Surrogate-model predictions for materials that may not exist.

Q: What does ML-r2SCAN give for Ti3PtCu2 in Cmmm?
A: The ΔHf is -0.40 eV per atom.

Task: estimate the ML-r2SCAN+rVV10 result for Ca4Al6O13(100) on top of Cu2ZnGeTe4(001) (remark: this method failed a lab check).
Answer: work of interfacial separation 0.84 J/m2